{"compound": "CdIn3Sb5", "space_group": "P42mc, #105", "method": "ML-r2SCAN", "hydrostatic d coefficient magnitude [pC/N]": 0.98}
{"compound": "MgNiP2O7", "space_group": "C2", "method": "ML-PBEsol+U", "hydrostatic d coefficient magnitude [pC/N]": 0.76}
{"compound": "LaTi3SiNi3Sn3Au", "space_group": "I222", "method": "ML-r2SCAN", "hydrostatic d coefficient magnitude [pC/N]": 0.25}
{"compound": "H8GeO6", "space_group": "P63cm, #185", "method": "ML-r2SCAN", "hydrostatic d coefficient magnitude [pC/N]": 2.58}
{"compound": "Sr3P4", "space_group": "Fdd2, #43", "method": "ML-r2SCAN+rVV10 and r2SCAN", "hydrostatic d coefficient magnitude [pC/N]": 1.07}
{"compound": "BiScCF2", "space_group": "P3m1", "method": "ML-r2SCAN", "hydrostatic d coefficient magnitude [pC/N]": 13.03}
{"compound": "CaZnS2", "space_group": "Pmn21, #31", "method": "ML-r2SCAN+rVV10 and r2SCAN", "hydrostatic d coefficient magnitude [pC/N]": 4.70}
{"compound": "ordered Cd0.5Hg0.5Se", "space_group": "P-4m2, #115", "method": "ML-r2SCAN+rVV10 and r2SCAN", "hydrostatic d coefficient magnitude [pC/N]": 0.05}